Machine-learning estimates, not calculations

alpha-Al₂O₃, Sc_Al–In_Al complex by estimated HSE06 -> Eb (neutral defects, isolated defects minus complex) 0.06 eV
cubic ZnSe, Niᵢ–Kᵢ complex by ML-HSE06 -> Eb (p-type limit, EF = Ev, isolated defects minus complex) -0.66 eV
molybdenite (MoS₂) (P6₃/mmc), Mo_S–Cl_S complex by estimated HSE06 -> Eb (neutral defects, isolated defects minus complex) 0.08 eV
4H-SiC, Ni diffusing interstitially, q = +2 by estimated r²SCAN -> migration barrier 2.38 eV
bixbyite In₂O₃, Liᵢ–B_In complex by surrogate HSE06 -> Eb (neutral defects, isolated defects minus complex) 0.59 eV
rutile GeO₂, Ga_Ge–Be_Ge complex by surrogate HSE06 -> Eb ((Be_Ge-Ga_Ge)′ from Be_Ge× + Ga_Ge′, isolated defects minus complex) 0.36 eV
β-Ga2O3 (C2/m), Sc on Ga's site next to a vacancy of Ga by estimated HSE06 -> Eb ((Sc_Ga-Va_Ga)′′′ from Sc_Ga× + Va_Ga′′′, isolated defects minus complex) 0.17 eV
tetragonal ZrO₂, Ni diffusing interstitially, q = +1 by ML-estimated HSE06 -> migration barrier 1.76 eV
Ge-I, Kᵢ–As_Ge complex by ML-predicted HSE06 (remark: shallow levels aren't counted) -> transition level ε(0/2+) measured from the VBM 0.56 eV
hafnium zirconium oxide (HfZrO₄) (Pc), N_O–Ag_Zr complex, ordered alloy by ML-predicted HSE06 (remark: shallow levels aren't counted) -> transition level ε(0/+) measured down from the CBM 3.49 eV
diamond cubic Si, Sc_Si–S_Si complex by ML-estimated HSE06 -> Eb (p-type limit, EF = Ev, isolated defects minus complex) 1.68 eV
cubic Y₂O₃ (Ia3̄), Zr_Y–Sc_Y complex by ML-HSE06 -> Eb (n-type limit, EF = Ec, isolated defects minus complex) -0.01 eV
CaF2 (Fm-3m), Na on Ca's site next to Sb on Ca's site by ML-HSE06 (remark: shallow levels aren't counted) -> transition level ε(4-/3-) measured from the VBM 9.1 eV
wurtzite GaN (P63mc), Al on Ga's site next to Hf on Ga's site by estimated HSE06 -> Eb (neutral defects, isolated defects minus complex) 0.02 eV
monoclinic HfO₂ (P2₁/c), Naᵢ–Y_Hf complex by ML-predicted HSE06 (remark: shallow levels aren't counted) -> transition level ε(2-/-) measured from the VBM 5.66 eV
Ti (P63/mmc), Mn migration by the vacancy mechanism, hcp, on Ti's site, paired with a vacancy of Ti by ML-estimated r²SCAN -> migration barrier 0.72 eV
zinc-blende GaAs (F-43m), O on As's site next to Ti on Ga's site by ML-predicted HSE06 -> Eb ((O_As-Ti_Ga)•• from O_As• + Ti_Ga•, isolated defects minus complex) 0.04 eV
quartz (SiO₂) (P3₂21), Sn_Si–Nb_Si complex by surrogate HSE06 (remark: shallow levels aren't counted) -> transition level ε(0/+) measured from the VBM 4.39 eV
rhombohedral LaAlO3 (R-3c), In on La's site next to Ta on Al's site by surrogate HSE06 -> Eb ((In_La-Ta_Al)× from In_La× + Ta_Al×, isolated defects minus complex) 0.34 eV
bixbyite Sc₂O₃, Zr_Sc–Se_O complex by estimated HSE06 (remark: shallow levels aren't counted) -> transition level ε(3+/5+) measured from the VBM 0.37 eV
hexagonal La₂O₃ (P3̄m1), Si_La–Al_La complex by estimated HSE06 -> Eb (neutral defects, isolated defects minus complex) 0.21 eV
TiO2 (I41/amd), Co migration by the interstitial mechanism, anatase, charge 0 by surrogate r²SCAN -> migration barrier 0.79 eV
rock-salt MgO, vacancy-assisted diffusion of substitutional P on O sites, q = +1 by estimated r²SCAN -> migration barrier 2.95 eV
2H-WSe₂ (P6₃/mmc), Cᵢ–P_Se complex by estimated HSE06 (remark: shallow levels aren't counted) -> transition level ε(0/+) measured from the VBM 1.35 eV